ML estimates for possibly hypothetical materials (not simulated directly):

an ML model of a dielectric-dependent hybrid+SOC run on Bi0.5La0.5AlO3/CaHfO3 interface, strained to La0.5Y0.5AlO3 (001) (remark: this method failed a lab check) finished: valence band discontinuity ΔE_v (positive if higher in La0.5Bi0.5AlO3) = 0.53 eV